Surrogate-model predictions

When Pt3Sn(111) on WO3(010) (monoclinic tungsten trioxide structure) is calculated with ML-estimated r2SCAN+rVV10 (remark: this method failed a lab check: a work of adhesion's change between two substrates), the separation work is 0.56 J m⁻². We ran ML-estimated r2SCAN+rVV10 on Ir(001) in contact with Al-terminated Nb2AlC(0001) (remark: this method has passed no lab check, and failed one on pairs that react) and found that its separation work is 5.93 J m⁻². We ran ML-estimated r2SCAN+rVV10 on the SrPd5(10-10)/Ti5Al2C3(0001) interface and found that its ideal work of separation (W_sep) is 5.05 J m⁻². When the TmTl(110)/MgMoN2(10-10) interface is calculated with ML-estimated r2SCAN+rVV10 (remark: this method failed a lab check: work of separation), the ideal work of separation (W_sep) is 1.96 J m⁻². When the TiGa3(101)/bcc W(110) interface is calculated with ML-estimated r2SCAN+rVV10, the ideal work of separation (W_sep) is 4.04 J m⁻². We ran ML-estimated r2SCAN+rVV10 on P63/mmc Ti2InN(0001) on I4/mcm Mo5Si3(101) and found that its ideal work of separation (W_sep) is 4.44 J m⁻². We ran ML-estimated r2SCAN+rVV10 on P-3m1 Tm2O2S(0001) on P-3m1 SrMg2Bi2(0001) and found that its ideal work of separation (W_sep) is 0.95 J m⁻². When Pm-3m NiAl(111) on Fm-3m Cu(100) is calculated with ML-estimated r2SCAN+rVV10, the ideal work of separation (W_sep) is 3.33 J m⁻². We ran ML-estimated r2SCAN+rVV10 on Pm-3m CoAl(110) on I4/mcm W5Si3(110) and found that its ideal work of separation (W_sep) is 4.18 J m⁻². When the CrB4(100)/ZnAl2O4(100) interface is calculated with ML-estimated r2SCAN+rVV10 (remark: this method failed a lab check: work of separation), the ideal work of separation (W_sep) is 3.66 J m⁻². We ran ML-estimated r2SCAN+rVV10 on the NbB2(10-11)/Bi2O2Te(112) interface (remark: this method failed a lab check: work of separation) and found that its ideal work of separation (W_sep) is 0.98 J m⁻². We ran ML-estimated r2SCAN+rVV10 on CuAu(101) in contact with LaAlO3(11−20) (remark: this method failed a lab check: a work of adhesion's change between two substrates) and found that its separation work is 1.16 J m⁻². We ran ML-estimated r2SCAN+rVV10 on P6/mmm NbB2(0001) on P63/mmc Tb(0001) and found that its ideal work of separation (W_sep) is 4.33 J m⁻². When Cmcm YGe(111) on I4/mmm VNi3(001) is calculated with ML-estimated r2SCAN+rVV10, the ideal work of separation (W_sep) is 3.22 J m⁻². When the Nb5N6(0001)/Ru(0001) interface is calculated with ML-estimated r2SCAN+rVV10, the ideal work of separation (W_sep) is 2.45 J m⁻². We ran ML-estimated r2SCAN+rVV10 on Pmc21 AlInN2(110) [wurtzite (10-10)] on P4/nmm NdSF(001) and found that its ideal work of separation (W_sep) is 0.99 J m⁻². When the NaCl(110)/Sb2S3(100) interface is calculated with ML-estimated r2SCAN+rVV10, the ideal work of separation (W_sep) is 0.28 J m⁻². When the TiSi2(010) [Cmcm]/Ba2NF(0001) interface is calculated with ML-estimated r2SCAN+rVV10 (remark: this method failed a lab check: work of separation), the ideal work of separation (W_sep) is 1.26 J m⁻². When Cu(001) in contact with NbSi2(0001) is calculated with ML-estimated r2SCAN+rVV10 (remark: this method has passed no lab check, and failed one on pairs that react), the separation work is 3.57 J m⁻². We ran ML-estimated r2SCAN+rVV10 on the Ba3As2O8(0001)/OsSb2(010) interface and found that its ideal work of separation (W_sep) is 0.33 J m⁻². We ran ML-estimated r2SCAN+rVV10 on the SiTe2(0001)/SnSb2Te4(0001) interface (remark: this method failed a lab check: work of separation) and found that its ideal work of separation (W_sep) is 0.23 J m⁻². We ran ML-estimated r2SCAN+rVV10 on the TaGe2(0001)/Si2CN4(100) interface (remark: this method failed a lab check: work of separation) and found that its ideal work of separation (W_sep) is 1.69 J m⁻². When Os(0001) in contact with Li2SiO3(100) is calculated with ML-estimated r2SCAN+rVV10 (remark: this method failed a lab check: a work of adhesion's change between two substrates), the separation work is 0.61 J m⁻². When the YSi(111)/MoC(10-10) interface is calculated with ML-estimated r2SCAN+rVV10, the ideal work of separation (W_sep) is 3.16 J m⁻².